Estimates for ideal, clean interfaces

When Pm-3m VRh3(110) on Fm-3m HgPo(110) is calculated with ML-predicted r2SCAN+rVV10, the interfacial work of separation is 2.88 J m⁻².
When a Fe₄N (110)/FeRh (100) stack is calculated with ML-predicted r2SCAN+rVV10, the interfacial work of separation is 4.58 J m⁻².
We ran ML-predicted r2SCAN+rVV10 on a Nb₅Ge₃ (110)/Ta₂Ni (211) stack and found that its interfacial work of separation is 4.51 J m⁻².
When a V₆C₅ (0001)/TiS₃ (001) stack is calculated with ML-predicted r2SCAN+rVV10 (remark: this method failed a lab check: work of separation), the interfacial work of separation is 2.14 J m⁻².
When a TbZn (110)/ZnGa₂O₄ (100) stack is calculated with ML-predicted r2SCAN+rVV10 (remark: this method failed a lab check: work of separation), the interfacial work of separation is 3.25 J m⁻².
When a GdNbO₄ (010)/TmOI (001) stack is calculated with ML-predicted r2SCAN+rVV10, the interfacial work of separation is 0.24 J m⁻².
When the interface between Ni (111) and X2 oxyorthosilicate-structured Y₂SiO₅ (001) is calculated with ML-predicted r2SCAN+rVV10 (remark: this method failed a lab check: a work of adhesion's change between two substrates), the interfacial work of separation is 1.18 J m⁻².
We ran ML-predicted r2SCAN+rVV10 on a TaB₂ (0001)/GdTaO₄ (001) stack (remark: this method failed a lab check: work of separation) and found that its interfacial work of separation is 2.02 J m⁻².
When C2/c Pd5B2(100) on P-3m1 Ho2O2Se(01-11) is calculated with ML-predicted r2SCAN+rVV10 (remark: this method failed a lab check: work of separation), the interfacial work of separation is 1.28 J m⁻².
When a Zr₃Ge (100)/AgLaOS (001) stack is calculated with ML-predicted r2SCAN+rVV10 (remark: this method failed a lab check: work of separation), the interfacial work of separation is 3.1 J m⁻².
When Ca(111) on Ta2Si(112) (CuAl2 structure) is calculated with ML-predicted r2SCAN+rVV10 (remark: this method has passed no lab check, and failed one on pairs that react), the interfacial work of separation is 2.31 J m⁻².
When a CuAu (001)/RbLaSe₂ (0001) stack is calculated with ML-predicted r2SCAN+rVV10 (remark: this method failed a lab check: work of separation), the interfacial work of separation is 0.34 J m⁻².
We ran ML-predicted r2SCAN+rVV10 on a HfSi₂ (010)/Ni₂Ge (001) stack and found that its interfacial work of separation is 4.37 J m⁻².
We ran ML-predicted r2SCAN+rVV10 on I41md TaP(001) on I4/mcm Hf2Si(101) and found that its interfacial work of separation is 4.68 J m⁻².
We ran ML-predicted r2SCAN+rVV10 on a Ta₂C (0001)/rhombohedral LaAlO₃ (10-14) stack (remark: this method failed a lab check: work of separation) and found that its interfacial work of separation is 1.97 J m⁻².
When the interface between Pb (111) and ζ-Fe2N-structured W₂C (101) is calculated with ML-predicted r2SCAN+rVV10 (remark: this method has passed no lab check, and failed one on pairs that react), the interfacial work of separation is 2.18 J m⁻².
We ran ML-predicted r2SCAN+rVV10 on a ZrS (001)/Nb₃B₄ (001) stack and found that its interfacial work of separation is 2.41 J m⁻².
We ran ML-predicted r2SCAN+rVV10 on a KPrTe₂ (10-14)/TeO₂ (101) stack and found that its interfacial work of separation is 0.77 J m⁻².
We ran ML-predicted r2SCAN+rVV10 on a HfW₂ (100)/Bi₂Te₃ (0001) stack (remark: this method failed a lab check: work of separation) and found that its interfacial work of separation is 2.82 J m⁻².
When the interface between Cd (0001) and ruthenium diboride-structured RuB₂ (110) is calculated with ML-predicted r2SCAN+rVV10 (remark: this method has passed no lab check, and failed one on pairs that react), the interfacial work of separation is 1.89 J m⁻².
We ran ML-predicted r2SCAN+rVV10 on a NdHg (110)/TaO₂ (101) stack and found that its interfacial work of separation is 1.99 J m⁻².
When an YB₆ (110)/Sc₂Te₃ (001) stack is calculated with ML-predicted r2SCAN+rVV10 (remark: this method failed a lab check: work of separation), the interfacial work of separation is 1.48 J m⁻².
When Pm-3m ErMg(110) on Pmmn Cu3Al(100) is calculated with ML-predicted r2SCAN+rVV10, the interfacial work of separation is 2.78 J m⁻².
When a Zr₅Al₃C (10-11)/ThN (111) stack is calculated with ML-predicted r2SCAN+rVV10, the interfacial work of separation is 2.53 J m⁻².